Values estimated by a neural network

Q: What does ML-r2SCAN+rVV10 give for a (110) slab of NaBi$_3$ (Pm-3m)?
A: The WF is 3.88 eV.

Task: estimate the ML-r2SCAN result for a (10-11) slab of ThSc$_2$Cu$_9$ (R-3m).
Answer: WF 3.45 eV

Task: estimate the ML-r2SCAN result for a (100) slab of LaAuZn$_4$ (Cmcm).
Answer: WF 3.80 eV

Q: What does ML-r2SCAN give for a (010) slab of Ca$_2$SeRh (Cmcm)?
A: The WF is 2.87 eV.